## AgCd2AlTe4 (space group No. 121), iodine-on-tellurium substitution (ITe), in the growth that favours it most
ML-r2SCAN+rVV10 with HSE06 band edges results
remark: further charges may be stable
formation energy with Fermi level at valence band top (charge +1): 0.00 eV

## Ba2Sr2GePtO8 (space group P212121), interstitial Ba, in the growth that favours it most
ML-r2SCAN with HSE06 band edges results
remark: further charges may be stable
formation energy with Fermi level at valence band top (charge +1): 4.19 eV